Neural-network predictions for real and hypothetical materials.

periclase (magnesia), Zr substituting for Mg (Zr_Mg)
functional: ML-DD-RSH-CAM
remark: further charges may be stable
transition level above valence band (+1/0): 7.29 eV